# Values estimated by a neural network for real and hypothetical materials

ML-r²SCAN+rVV10 run on Pt3Sn(111) on top of B2O3(01−11) (trigonal boria structure) (remark: this method failed a lab check) finished: work of separation = 0.36 J/m²
ML-HSE run on triclinic Fe2Sr3O5Se (#1) finished: electronic permittivity = 4.59
ML-r²SCAN run on orthorhombic GaScYSbO7 (#46), (100) surface plane finished: ionization energy = 6.43 eV
ML-r²SCAN+rVV10 run on W2C(111)/TiSi(110) (remark: this method failed a lab check) finished: work of separation = 3.92 J/m²
ML-r²SCAN+rVV10 run on Pm-3m LaMg(111) on P21/c MoO2(10-1), fit 4 (remark: this method failed a lab check) finished: work of separation = 2.93 J/m²
ML-r²SCAN+rVV10 run on Pnma La2TiO5(001) on R-3m RbDyO2(10-11) (remark: this method failed a lab check) finished: work of separation = 1.18 J/m²
an ML model of the study of adsorption in HSE06 (starting from r²SCAN's structures) run on rhombohedral aluminum orthoborate (#167), (10-14) surface plane finished: adsorption energy of H by HSE06 = 1.49 eV
ML-HSE run on Si-W-Al-O glass (cation ratio Si:W:Al = 76:16:8) (remark: a learned potential made the glass) finished: estimated gap with tail states = 4.57 eV